| Formula | Symmetry | Method | Interband ε2 at 0.75 eV |
|---|---|---|---|
| Sc₃AsP | Pmmn | ML-r2SCAN meta-GGA | 22.2 |
| molybdenum iridium silicide Mo₂₄IrSi₇ | Im-3 | ML-r2SCAN meta-GGA | 69 |
| CaZr₂Pd₃ intermetallic | P4/mmm | ML-r2SCAN meta-GGA | 43.9 |
| Pt₅AuIn₂ intermetallic | Pbam | ML-r2SCAN meta-GGA | 21.2 |
| MnFe₆Ir intermetallic | Fmm2 | ML-r2SCAN meta-GGA | 54 |
| nickel copper europium telluride NiCuEuTe₃ | Pm | ML-r²SCAN+rVV10 | 23.8 |
| holmium aluminum carbide HoAl₃C₄ | Cmmm | ML-r2SCAN meta-GGA | 10.7 |
| Zr₂VMo₃ intermetallic | P4/mmm | ML-r2SCAN meta-GGA | 58 |
| Sr₆Ca₅CuSnPd₄ | R-3m | ML-r2SCAN meta-GGA | 39.3 |
| NiAgZnGa intermetallic | F-43m | ML-r2SCAN meta-GGA | 5.7 |
| magnesium niobium boride MgNb₂B₆ | P6/mmm | ML-r2SCAN meta-GGA | 35.5 |
| AlRhGe | Pnma | ML-r2SCAN meta-GGA | 29.4 |
| Y₈Sn₂SbTe₄As | P2/m | ML-r²SCAN+rVV10 | 2.51 |
| yttrium nickel phosphide YNiP | Pnma | ML-r2SCAN meta-GGA | 16.9 |
| iron indium antimonide FeIn₂Sb | P4/mmm | ML-r2SCAN meta-GGA | 47.0 |
| LuTiRu₂ intermetallic | P4/mmm | ML-r2SCAN meta-GGA | 12.5 |
| Hf₅Mg₃MnRu₂₁ intermetallic | Immm | ML-r2SCAN meta-GGA | 81 |
| Sc18Ga2GeSe6S9 | Cmmm | ML-r2SCAN meta-GGA | 23.8 |
| CeGd2Zr5O4 | P4/mmm | ML-r2SCAN meta-GGA | 40.0 |
| Ge13Si18P | Pm | ML-r2SCAN meta-GGA | 0.80 |
| Pt₆SnAl intermetallic | P4/mmm | ML-r2SCAN meta-GGA | 15.8 |
| BaAu4Al8Zn | P4mm | ML-r2SCAN meta-GGA | 57 |
| Ga₅Al₇ intermetallic | C2/m | ML-r2SCAN meta-GGA | 137 |
| yttrium palladium silicide Y₃Pd₂Si₄ | C2/m | ML-r2SCAN meta-GGA | 37.8 |